Surrogate-model predictions

Q: What does ML-estimated r2SCAN+rVV10 give for RhSi(110) on top of KAs(001) (remark: this method failed a lab check: work of separation)?
A: The work of interfacial separation is 0.82 J m-2.

Task: estimate the ML-estimated r2SCAN+rVV10 result for SmRh(111) on top of MoC(112̄0).
Answer: work of interfacial separation 3.75 J m-2

Q: What does ML-estimated r2SCAN+rVV10 give for PrH₂(111) on top of CdBr₂(0001) (remark: this method failed a lab check: work of separation)?
A: The work of interfacial separation is 0.54 J m-2.

Task: estimate the ML-estimated r2SCAN+rVV10 result for FePt(101) on top of Mg₃Sb₂(011̄1) (remark: this method failed a lab check: work of separation).
Answer: work of interfacial separation 1.74 J m-2

Q: What does ML-estimated r2SCAN+rVV10 give for Pm-3m NdZn(111) on P63/mmc Pt2Si3(0001)?
A: The work of interfacial separation is 2.93 J m-2.

Q: What does ML-estimated r2SCAN+rVV10 give for P4/nmm BaZrN2(001) on R-3m Ba2NF(01-12)?
A: The work of interfacial separation is 0.51 J m-2.

Task: estimate the ML-estimated r2SCAN+rVV10 result for Re(0001) on top of trigonal SiO₂(101̄1) (remark: this method failed a lab check: work of separation).
Answer: work of interfacial separation 2.52 J m-2

Q: What does ML-estimated r2SCAN+rVV10 give for MgPd(110) on top of LiGa(111)?
A: The work of interfacial separation is 1.33 J m-2.

Q: What does ML-estimated r2SCAN+rVV10 give for a Ga(010)/IrSi(011) stack (remark: this method has passed no lab check, and failed one on pairs that react)?
A: The work of separation (WoS) is 2.42 J m-2.

Task: estimate the ML-estimated r2SCAN+rVV10 result for LiGa(110) on top of LiF(100) (remark: this method failed a lab check: work of separation).
Answer: work of interfacial separation 0.38 J m-2

Q: What does ML-estimated r2SCAN+rVV10 give for CaAg(111) on top of SrMg₂N₂(0001) (remark: this method failed a lab check: work of separation)?
A: The work of interfacial separation is 0.98 J m-2.

Task: estimate the ML-estimated r2SCAN+rVV10 result for Ag₃PS₄(010) on top of RbHoSe₂(0001).
Answer: work of interfacial separation 0.31 J m-2

Task: estimate the ML-estimated r2SCAN+rVV10 result for NiAl(110) on top of Ti₄O₅(100).
Answer: work of interfacial separation 2.37 J m-2

Q: What does ML-estimated r2SCAN+rVV10 give for an Ir(111)/AlPO₄(101̄2) stack (remark: this method failed a lab check: a work of adhesion's change between two substrates)?
A: The work of separation (WoS) is 0.83 J m-2.

Task: estimate the ML-estimated r2SCAN+rVV10 result for Cr₅B₃(001) on top of ZrSe₃(001) (remark: this method failed a lab check: work of separation).
Answer: work of interfacial separation 3.32 J m-2

Task: estimate the ML-estimated r2SCAN+rVV10 result for Cu₂HgSiS₄(010) on top of CaCN₂(112̄0).
Answer: work of interfacial separation 0.49 J m-2

Task: estimate the ML-estimated r2SCAN+rVV10 result for an Ag(111)/SrMoO₃(110) stack (remark: this method has passed no lab check, and failed one on pairs that react).
Answer: work of separation (WoS) 1.01 J m-2

Q: What does ML-estimated r2SCAN+rVV10 give for HgPo(110) on top of CsBr(110) (remark: this method failed a lab check: work of separation)?
A: The work of interfacial separation is 0.41 J m-2.

Q: What does ML-estimated r2SCAN+rVV10 give for In(001) on top of CaMoO₄(112) (remark: this method failed a lab check: work of separation)?
A: The work of interfacial separation is 0.45 J m-2.

Task: estimate the ML-estimated r2SCAN+rVV10 result for CaF₂(111) on top of PbI₂(0001).
Answer: work of interfacial separation 0.19 J m-2

Task: estimate the ML-estimated r2SCAN+rVV10 result for PdS₂(001) on top of Rb₂Se(110).
Answer: work of interfacial separation 0.37 J m-2

Q: What does ML-estimated r2SCAN+rVV10 give for HoRh(110) on top of CaZrO₃(100) (remark: this method failed a lab check: work of separation)?
A: The work of interfacial separation is 1.91 J m-2.

Task: estimate the ML-estimated r2SCAN+rVV10 result for TiSi₂(111) [Fddd] on top of BaO₂(001) (remark: this method failed a lab check: work of separation).
Answer: work of interfacial separation 3.19 J m-2

Task: estimate the ML-estimated r2SCAN+rVV10 result for P4/mbm Nb3B2(110) on I-42d CuPN2(101) (remark: this method failed a lab check: work of separation).
Answer: work of interfacial separation 3.63 J m-2

Task: estimate the ML-estimated r2SCAN+rVV10 result for a Mg(0001)/V₂C(110) stack (remark: this method has passed no lab check, and failed one on pairs that react).
Answer: work of separation (WoS) 2.41 J m-2

Q: What does ML-estimated r2SCAN+rVV10 give for Pt(110) on top of Ni₅Ge₃(100)?
A: The work of interfacial separation is 4.12 J m-2.

Q: What does ML-estimated r2SCAN+rVV10 give for P-3m1 Ti2O(01-11) on C2/m Nb2Se(100)?
A: The work of interfacial separation is 2.42 J m-2.

Q: What does ML-estimated r2SCAN+rVV10 give for Fm-3m Ir(100) on Pnma LaFeO3(100) (remark: this method failed a lab check: work of separation)?
A: The work of interfacial separation is 2.03 J m-2.

Q: What does ML-estimated r2SCAN+rVV10 give for ZrRu(110) on top of ThIr₅(0001)?
A: The work of interfacial separation is 5.25 J m-2.

Q: What does ML-estimated r2SCAN+rVV10 give for Ir₂Si(001) on top of TaB(001)?
A: The work of interfacial separation is 5.08 J m-2.

Q: What does ML-estimated r2SCAN+rVV10 give for Fm-3m Pd(111) on Pmn21 Cu2MgSiS4(010) (remark: this method failed a lab check: work of separation)?
A: The work of interfacial separation is 1.42 J m-2.

Task: estimate the ML-estimated r2SCAN+rVV10 result for ZrAl₃(001) on top of V₃Si(100).
Answer: work of interfacial separation 3.5 J m-2